Estimated by a model fitted to DFT

Task: estimate the ML-predicted HSE06 result for a complex of a Lu_Hf substitution and a nickel interstitial in HfO2 in Pca21.
Answer: neutral complex dissociation energy 3.08 eV

Task: estimate the ML-estimated HSE06 result for an interstitial Co atom next to Sc substituting for Si in 4H-SiC in P63mc.
Answer: binding energy for Sc_Si(-1) + Co_i(+2) → Sc_Si–Co_i(+1) 1.59 eV

Q: What does estimated HSE06 give for the Zn_Ti substitutional defect as a nearest neighbour of Mg occupying one Ti site in tetragonal SrTiO3?
A: The complex binding energy for total charge -2 is 0.22 eV.

Q: What does ML-estimated HSE06 give for the 1NN complex of P at a site normally held by As with Hf occupying one Ga site in ZB GaAs?
A: The binding energy with pair and constituents neutral is 0.04 eV.